In place of calculations or measurements, all entries below give a machine-learned model's estimate of what the named method would yield. Some random noise has been added.

For an interstitial Mo atom located at the Si(001)/CuAl boundary (remark: an idealized interface), the interface segregation energy at the ML-estimated r2SCAN level of theory is -1.9 eV.
In ML-estimated r2SCAN, the bulk-to-interface transfer energy (dopant energy at the best interface site minus that in the semiconductor) associated with one Cl atom in an interstitial position located at the SiGe(001)/Hf2Si boundary (remark: an idealized interface) is about -3.0 eV.
According to ML-estimated r2SCAN, the best-site segregation energy (interface minus semiconductor interior) for the Sb_Si substitutional defect at an interface site in the NbCr2 (relaxed from COD 1524739)/Si(111) stack (remark: an idealized interface) equals -0.8 eV.
The ML-estimated r2SCAN data give the dopant segregation energy (positive if the dopant prefers the semiconductor interior to every interface site) for the Fe_i defect at the Pt (fcc)/Si(111) interface (remark: an idealized interface) as -1.7 eV.
The ML-estimated r2SCAN prediction for the dopant segregation energy of one Te atom in place of a host Ge atom placed at the NiGe-on-Ge(111) interface (remark: an idealized interface) is -2.7 eV.
